Approximate values from a learned model.

With ML-r²SCAN, we obtain for PbCr5 [Cmmm, No. 65] an incompressibility of 84 GPa.
With ML-r²SCAN, we obtain for amorphous Zr-Ge-Nb-Ti-O (cation ratio Zr:Ge:Nb:Ti = 42:42:8:8) (remark: a learned potential made the glass) a static dielectric constant ε_0 of 15.
With ML-HSE06 + spin-orbit coupling, we obtain for Al0.625Ga0.375As0.6875P0.3125/GaAs on InP(001) (remark: this method failed a lab check) a conduction-band offset (GaAs minus Al0.625Ga0.375As0.6875P0.3125) of -0.3 eV.
With ML-r²SCAN, we obtain for Gd2Ca2O5 [P-3, No. 147] a static dielectric constant ε_0 of 18.
With ML-HSE06 + spin-orbit coupling, we obtain for the In0.625Ga0.375As0.6875P0.3125–Zn0.25Cd0.1875Mg0.5625S0.375Se0.625 heterointerface on a (001) InP substrate (remark: this method failed a lab check) a conduction-band offset (Zn0.25Cd0.1875Mg0.5625S0.375Se0.625 minus In0.625Ga0.375As0.6875P0.3125) of 0.7 eV.
With ML-r²SCAN, we obtain for KZnCO3F [P-6c2, No. 188] (at a temperature of 300 K) a lattice thermal conductivity κ_pure of isotopically pure material of 1.4 W/(m·K).
With ML-r²SCAN, we obtain for Be4Mg3S7 [C2, No. 5] an estimated E_gap of 3.8 eV.
With ML-HSE, we obtain for AgBiOS [Pcca] an estimated E_gap of 1.8 eV.
With ML-r²SCAN, we obtain for (W,Yb)O_x-inserted amorphous SiO2/HfO2 at a cation dose of 3.6×10¹⁴ cm⁻² (50% W, 50% Yb) (remark: a learned potential made the glass; this method failed a lab check; the HfO2 is largely crystalline) a gate threshold voltage shift of -0.10 V.
With ML-r2SCAN+rVV10, we obtain for a neutral missing S atom in PaAcS4 [P4/mmm, No. 123] (S-rich limit) a defect formation energy of 2.7 eV.
With ML-r²SCAN, we obtain for Ta3Ba2RbO10 [P4/mmm, No. 123] a shear modulus G of 51 GPa.
With ML-r2SCAN+rVV10, we obtain for a TaB (001) [Cmcm]/SrSnO3 (010) [Pnma] junction (remark: this method failed a lab check) a work of separation of 3.3 J m-2.
With ML-r2SCAN+rVV10 with HSE06 band edges, we obtain for the Ta (110)/LaAlO3 (10−10) interface an electron injection barrier of 1.4 eV.
With ML-r2SCAN+rVV10, we obtain for the Bi3Al2Cs3 (10-1) surface [P2_1/m, No. 11] an ionization energy of 2.3 eV.
Calculations on amorphous germanium-silicon-arsenic-selenium (8 at.% Ge, 10 at.% Si, 30 at.% As and 52 at.% Se) with ML-r2SCAN+D3 (remark: a learned potential made the glass) yield an estimated E_g (without band tails) of 1.8 eV.
Calculations on WO2Cl2 [R-3m, No. 166] with ML-r2SCAN+rVV10 (remark: without LO-TO splitting) yield a top zone-centre optical mode of 914 1/cm.